Hf₆Si₂Rh₃ in P-31m was studied in ML-r2SCAN meta-GGA, where its daylight through a 10 nm film equals 25.1 %.